# Neural-network predictions (not first-principles results)

Calculations on amorphous Co58P23Ge19 with ML-DFT (r2SCAN) (remark: a learned potential made the glass) yield a formation energy of -0.13 eV/atom. Calculations on amorphous As20In29S51 with ML-r2SCAN+rVV10 (remark: a learned potential made the glass) yield a formation energy of -0.44 eV/atom. Calculations on amorphous Si71B13Al8Sr8 oxynitride with 37% N with ML-r2SCAN+rVV10 (remark: a learned potential made the glass) yield a formation energy of -2.20 eV/atom. Calculations on amorphous Fe71Zr15W14 with ML-DFT (r2SCAN) (remark: a learned potential made the glass) yield a formation energy of 0.18 eV/atom. Calculations on amorphous 72.2TiO2–11.1Nb2O5–16.7BaO (mol%) with ML-r2SCAN+rVV10 (remark: a learned potential made the glass) yield a formation energy of -3.26 eV/atom. Calculations on amorphous Si67H23N10 at 2.475 g/cm³ with ML-r2SCAN+rVV10 (remark: a learned potential made the glass) yield a formation energy of 0.07 eV/atom. With ML-r2SCAN+rVV10, we obtain for amorphous 27.4K2O–45.9BaO–26.8TiO2 (mol%) (remark: a learned potential made the glass) a formation energy of -2.71 eV/atom. With ML-DFT (r2SCAN), we obtain for amorphous Ni30Co27P31Mg12 (remark: a learned potential made the glass) a formation energy of -0.38 eV/atom. With ML-r2SCAN+rVV10, we obtain for amorphous Ga0.56La0.44O0.529N0.647 (remark: a learned potential made the glass) a formation energy of -1.81 eV/atom. With ML-r2SCAN+rVV10, we obtain for amorphous Si85Mg15 oxynitride with 58% N (remark: a learned potential made the glass) a formation energy of -1.80 eV/atom. With ML-r2SCAN+rVV10, we obtain for amorphous Zr0.66Sr0.34O0.696N0.643 (remark: a learned potential made the glass) a formation energy of -2.52 eV/atom. Calculations on amorphous Co47Al41Si12 oxide with ML-r2SCAN+rVV10 (remark: a learned potential made the glass) yield a formation energy of -2.56 eV/atom.